Estimated by a model fitted to DFT

1. P42/mnm GeO2(110) on I-42d CdGeAs2(101): estimated r²SCAN+rVV10 interface separation energy 0.7 J/m^2